| Formula | Symmetry | Case | Method | Remark | Result |
|---|---|---|---|---|---|
| Sn(SO4)2 | Pnma | - | ML-DFT-r2SCAN | - | electronic permittivity by r2SCAN 2.7 |
| monoclinic K2Zn2SeO6 | C2/m, monoclinic | - | ML-DFT-r2SCAN | - | mean electron mass 0.5 m_e |
| W2B on Ga2AsP(110) | - | - | ML-DFT-r2SCAN | - | interface energy 1.9 J/m² |
| Pm-3m KZnF3(100) on Fd-3m Ge(110) | - | - | ML-r2SCAN+rVV10 | this method failed a lab check | work of separation 0.6 J/m² |
| hexagonal NdPtSi(10-12) slab | P63/mmc, hexagonal | - | ML-DFT-r2SCAN | - | surface energy 1.2 J/m2 |
| Pm-3m NbIr3(100) on I41/a CaMoO4(001) | - | - | ML-r2SCAN+rVV10 | this method failed a lab check | work of separation 2.1 J/m² |
| trigonal NaBi2O6(11-22) slab | P-31m, trigonal | from the bulk band edges | ML-DFT-r2SCAN | - | ionization energy 7.4 eV |
| AgClF | C2/c | - | ML-DFT-r2SCAN | - | mean electron mass 1.0 m_e |
| MoSi2 on ZnS(001) | - | - | ML-DFT-r2SCAN | - | interface energy 1.9 J/m² |
| amorphous SiO2/HfO2 with a mixed-oxide dipole layer (75% Sr, 25% Sn) | - | - | ML-DFT-r2SCAN | a learned potential made the glass; this method failed a lab check; the HfO2 is largely crystalline | threshold shift -0.91 V |
| a-(PbO)0.687(BaO)0.287(Bi2O3)0.026 | - | - | ML-r2SCAN with HSE06's shift | a learned potential made the glass; this method failed a lab check | estimated Tauc gap 2.5 eV |
| amorphous Ge16Te36Se48 | - | - | ML-r2SCAN+rVV10 | a learned potential made the glass | Young's modulus 16 GPa |
| monoclinic Ba8Sr24Ag3Au | P21/m, monoclinic | - | ML-DFT-r2SCAN | - | shear modulus 6 GPa |
| tetragonal MnPd6In | P4/mmm, tetragonal | - | ML-DFT-r2SCAN | - | plasma frequency 4.7 eV |
| amorphous Si2Ta2O9 on Si | - | - | ML-r2SCAN with hybrid band edges | a learned potential made the glass; this method failed a lab check | electron barrier 1.0 eV |
| triclinic CuBa7S16 | P-1, triclinic | - | ML-HSEsol | - | estimated band gap 1.3 eV |
| R-3m PdCoO2(01-12) on P63/mmc MoS2(0001) | - | - | ML-r2SCAN+rVV10 with HSE06 band edges | this method failed a lab check | electron barrier 0.6 eV |
| cubic calcium | Im-3m, cubic | dilute solid solution of hafnium | ML-DFT-r2SCAN | - | heat of solution from its element 1.3 eV |
| two-layer InOCl slab | - | - | ML-r2SCAN+rVV10 | this method failed a lab check | work of separation 0.21 J/m² |
| CoPd2Bi4 | C2/m | - | ML-DFT-r2SCAN | - | energy of formation -0.1 eV/atom |
| interface between Ag(111) and scheelite-type SrMoO4(001) | - | - | ML-r2SCAN+rVV10 with HSE06 band edges | - | electron barrier 0.9 eV |
| hexagonal Zr5AlSn3 | P63/mcm, hexagonal | - | ML-DFT (LDA) | - | estimated band gap 0.0 eV |
| TiWC2 | F4132 | (210) surface | ML-DFT-r2SCAN | - | work function 3.9 eV |
| P-43m Cu3NbSe4(110) on I-42d AgAlSe2(110) | - | - | ML-r2SCAN+rVV10 with HSE06 band edges | - | valence offset (film less substrate) 0.6 eV |